Surrogate-model predictions

estimated HSE06 predicts that C on Si's site next to interstitial C in alpha-quartz SiO2 (P3221) (remark: shallow levels aren't counted) has an energy of the 0/-1 transition below the conduction band bottom of 1.86 eV. surrogate HSE06 predicts that a nearest-neighbor pair of niobium at a boron site and manganese on the boron site in cubic BAs (F-43m) (remark: shallow levels aren't counted) has a transition level above valence band (+1/0) of 1.12 eV. surrogate HSE06 gives the first-neighbour pair formed by Mg at a site normally held by Cd and In occupying one Cd site in zinc-blende CdTe (F-43m) a binding energy at E_F = the conduction band's bottom of 0.04 eV. ML-HSE06 predicts that Be occupying one Mg site with Sc at a site normally held by Mg as its nearest neighbour in rock-salt MgO has an energy gain upon Be_Mg(0) + Sc_Mg(+1) → Be_Mg–Sc_Mg(+1) of 0.21 eV. ML-predicted HSE06 gives the C_O-Fe_Hf complex in monoclinic HfO2 (P21/c) (remark: shallow levels aren't counted) a transition level above valence band (+4/+2) of 2.23 eV. surrogate HSE06 predicts that K migration by the vacancy mechanism in SiC (F-43m) (3C, on Si's site, paired with a vacancy of Si, charge +1) has a hopping barrier for long-range diffusion of 5.46 eV. ML-HSE06 predicts that a vacant calcium site beside a zinc atom occupying a calcium site in α-CaF2 (remark: shallow levels aren't counted) has a transition level above valence band (-1/-2) of 2.19 eV. ML-HSE06 gives O on N's site next to interstitial Ga in wurtzite GaN (P63mc) a binding energy for O_N(+1) + Ga_i(+1) + 2 e⁻ → O_N–Ga_i(0) of 0.82 eV. ML-predicted HSE06 gives the first-neighbour pair formed by Al substituting for Ge and substitutional Cl on the Ge site in germanium a defect-pair binding energy for Al_Ge(-1) + Cl_Ge(+3) → Al_Ge–Cl_Ge(+2) of 1.51 eV. estimated HSE06 gives the Li_Si-Li_i complex in diamond cubic Si (remark: shallow levels aren't counted) a thermodynamic charge transition level (0/-1) from the valence band of 1.13 eV. ML-r2SCAN gives Mo_Zn with a neighbouring V_Zn, q = -2 in ZnO (P63mc) (wurtzite) a kinetic barrier to long-range diffusion of 1.56 eV. ML-predicted HSE06 predicts that Cd on Si's site next to O on N's site in beta-Si3N4 (P63/m) has a stabilization energy of the pair in Cd_Si(0) + O_N(+1) → Cd_Si–O_N(+1) of 1.1 eV. surrogate HSE06 predicts that a complex of Si at a site normally held by O and the Be-on-Ga substitution at nearest-neighbour separation in monoclinic Ga2O3 has a complex binding energy with E_F at the host's own trapped hole's level of 3.73 eV. ML-predicted HSE06 gives C on O's site next to Cl on O's site in rhombohedral LaAlO3 a binding energy (positive if they attract) (C_O(+4) + Cl_O(+1) → C_O–Cl_O(+5)) of -0.16 eV. ML-HSE06 predicts that the F_C-Ge_C complex in cubic diamond (C) (remark: shallow levels aren't counted) has a location of ε(0/-1) above the valence band edge of 3.17 eV. ML-predicted HSE06 gives the In monovacancy directly beside Cr at an interstitial site in ZB InP (remark: shallow levels aren't counted) a transition level for 0/-1 relative to the VBM of 0.47 eV. surrogate HSE06 gives substitutional Mn on the Zn site directly beside Ti at a site normally held by Zn in cubic ZnSe a binding energy (positive if they attract) (Mn_Zn(0) + Ti_Zn(0) → Mn_Zn–Ti_Zn(0)) of 0.29 eV. ML-predicted r2SCAN gives P on the O site paired with a O vacancy in the +3 charge state in Al2O3 (corundum) a migration barrier of 2.38 eV. ML-predicted HSE06 predicts that a complex of Al in place of one Hf atom and an As_O substitution in HfZrO4 (Pc) (an ordered alloy) has a binding energy of the complex formed via Al_Hf(-1) + As_O(-1) → Al_Hf–As_O(-2) of 0.52 eV. ML-predicted HSE06 predicts that the Mg_Ga-Mn_i pair in zinc-blende GaAs has a binding energy (positive if they attract) (Fermi level at mid-gap) of 0.58 eV. ML-predicted HSE06 gives Cr at an interstitial site as a nearest neighbour of the N_O substitutional defect in bixbyite In2O3 (remark: shallow levels aren't counted) a +5/+2 thermodynamic level (from VBM) of 0.6 eV. ML-predicted HSE06 gives Na replacing a Be atom paired with a H interstitial in wurtzite BeO (P63mc) an energy gain upon Na_Be(-1) + H_i(-1) → Na_Be–H_i(-2) of -0.4 eV. ML-r2SCAN gives diffusing Ar interstitials carrying total charge +2 in GeO2 (P42/mnm) (rutile) an activation energy for migration of 0.89 eV. ML-HSE06 predicts that Al at a Zr site next to As in place of one O atom in monoclinic ZrO2 has a charge-neutral pair binding energy of 3.24 eV.